In place of calculations or measurements, all entries below give a machine-learned model's estimate of what the named method would yield. Some random noise has been added.

The ML-hybrid DFT (HSE06) data give the total association energy (energy released when the vacancy and all dopants come together, all species neutral) for the vacancy-centred SnAlV cluster in silicon as 2.0 eV.
The short answer is that the ML-hybrid DFT (HSE06) binding energy (positive if they attract) (between neutral defects) for the W-C pair (W_Si–C_Si) in zinc blende Si0.5Ge0.5 (an ordered alloy) is about 0.6 eV.
Here the pairing energy (energy released on pairing) for neutral pair from neutral constituents for the copper-platinum pair (Cu_Ge–Pt_Ge) in diamond-cubic germanium is given by ML-hybrid DFT (HSE06) as 0.24 eV.
For reference, the ML-hybrid DFT (HSE06) stepwise interstitial binding energy for an interstitial Cu atom bound to the dopant-decorated vacancy TeV in diamond-cubic germanium (Fd-3m, #227) (remark: all defects neutral) is 2.9 eV.
For a complex of one vacancy and one Ge and one N on adjoining lattice sites in Si-I, the ML-hybrid DFT (HSE06) total binding energy (fully separated minus clustered, neutral charge states throughout) is about 2.5 eV.
Checked the ML-hybrid DFT (HSE06) trap binding energy (last interstitial only, all species neutral, positive if trapped) for a monovacancy with three Al substituted in its first shell in diamond-cubic germanium with Pt at an interstitial site attached and got 4.2 eV.
Property: neutral-interstitial binding energy; system: a single AsV defect in diamond-cubic Ge (Fd-3m) after capturing interstitial Pd; ML-hybrid DFT (HSE06) value: about 3.02 eV.
The short answer is that the ML-hybrid DFT (HSE06) binding energy (positive if they attract) (between neutral defects) for a vanadium interstitial paired with a Ti interstitial in α-Ge is 1.4 eV.
Next is a complex of one vacancy and one N and three S on adjoining lattice sites in Ge (germanium), where ML-hybrid DFT (HSE06) puts the total association energy (energy released when the vacancy and all dopants come together, all species neutral) at 8.65 eV.
For a system consisting of an extra Cu atom between lattice sites attached to the vacancy-centred Mg2V cluster in diamond cubic Si, the ML-hybrid DFT (HSE06) interstitial detachment energy (cost of moving the added interstitial far from the cluster, all species neutral) is 2.0 eV.
Q: What is the ML-hybrid DFT (HSE06) pairing energy for neutral defects (> 0 is attractive) for a nearest-neighbor Sn_Si–Ba_Si pair in silicon-I? A: about 0.2 eV.
The E<sub>b</sub> (neutral defects, energy cost of separating the pair) obtained with ML-hybrid DFT (HSE06) for a pair made of the boron interstitial and the cobalt interstitial (B<sub>i</sub>–Co<sub>i</sub>) in silicon is 2.4 eV.
Within the ML-hybrid DFT (HSE06) approximation, the cumulative binding energy for the CZn3V complex in diamond cubic Si (Fd-3m) (remark: all defects neutral) takes the value 5.73 eV.
If you need the binding energy (positive if they attract) (between neutral defects) for the complex formed by bromine incorporated on the germanium sublattice and scandium incorporated on the silicon sublattice in zinc-blende SiGe (compositionally ordered alloy), ML-hybrid DFT (HSE06) gives about 3.1 eV.
Here the interstitial trapping energy for an interstitial Zr atom held at the vacancy-centred Ga3V cluster in Ge (remark: all defects neutral) is given by ML-hybrid DFT (HSE06) as about 2.6 eV.
The predicted pair binding energy (neutral pair from neutral constituents, isolated defects minus complex) for substitutional bromine on the silicon site complexed with chromium in an interstitial position in zinc blende Si0.5Ge0.5 (No. 216, an ordered alloy), using ML-hybrid DFT (HSE06), is 1.55 eV.
For S on Ge's site next to interstitial Li in zinc-blende SiGe (F-43m, an ordered alloy), ML-hybrid DFT (HSE06) gives the pairing energy (energy released on pairing) for neutral defects as about 0.7 eV.
